Calculated results with some random noise added

{"compound": "α-Al2O3", "space_group": "R-3c", "system": "Si on Al's site next to Ti on Al's site", "method": "approximate HSE06", "ε(3-/4-) − Ev [eV]": 7.25}
{"compound": "m-hafnium oxide", "system": "substitutional Lu impurity at the Hf site adjacent to a substitutional Ti impurity at the Hf site", "method": "approximate HSE06", "acceptor ionization energy (0/-) [eV]": 0.15}
{"compound": "beta-Ga2O3", "space_group": "C2/m", "system": "In on Ga's site next to N on O's site", "method": "approximate HSE06", "remark": "In_Ga–N_O(+5) can rearrange into a lower defect; the host may rearrange around In_Ga–N_O(+5); In_Ga–N_O(+5) may not be converged; In_Ga–N_O(+4) can rearrange into a lower defect; In_Ga–N_O(+4) has rearranged away from the named sites; In_Ga–N_O(+4) may not be converged; the host may rearrange around In_Ga–N_O(+4)", "ε(5+/4+) − Ev [eV]": 0.28}
{"compound": "wurtzite gallium nitride", "system": "substitutional Ca impurity at the Ga site adjacent to a substitutional Zn impurity at the Ga site", "method": "approximate HSE06", "complex binding energy (energy released on pairing) for Ca_Ga[-] + Zn_Ga[-] → (Ca_Ga–Zn_Ga)[2-] [eV]": -0.32}
{"compound": "wurtzite AlN", "space_group": "P63mc", "system": "O on N's site next to S on N's site", "method": "approximate HSE06", "ε(2+/0) − Ev [eV]": 4.77}
{"compound": "monoclinic HZO (HfZrO₄)", "space_group": "Pc", "system": "substitutional Al impurity at the Hf site adjacent to a substitutional Al impurity at the Zr site, ordered alloy phase", "method": "approximate HSE06", "remark": "the host may rearrange around Al_Hf–Al_Zr(0)", "complex binding energy (energy released on pairing) for neutral pair from neutral constituents [eV]": 0.86}
{"compound": "4H-silicon carbide", "space_group": "P6₃mc", "system": "substitutional Cl impurity at the C site adjacent to a Si antisite on the C site", "method": "approximate HSE06", "complex binding energy (energy released on pairing) for Cl_C[2+] + Si_C[0] → (Cl_C–Si_C)[2+] [eV]": -0.15}
{"compound": "hexagonal La2O3", "space_group": "P-3m1", "system": "Ge on La's site next to a vacancy of La", "method": "approximate HSE06", "remark": "the host may rearrange around Ge_La–v_La(-4); Ge_La–v_La(-4) may not be converged; some electrons of Ge_La–v_La(-6) may be the host's own; Ge_La–v_La(-6) may not be converged; Ge_La–v_La can rearrange into a lower defect; the host may rearrange around Ge_La–v_La(-6)", "Ec − ε(4-/6-) [eV]": 0.73}